Surrogate-model predictions

compound & system & functional & remark & CBM-referenced depth of ε(+1/0) [eV] \\
\hline
monoclinic HfO2 & Mo on Hf's site next to interstitial Li & ML-HSE06 & shallow levels aren't counted & 1.51 \\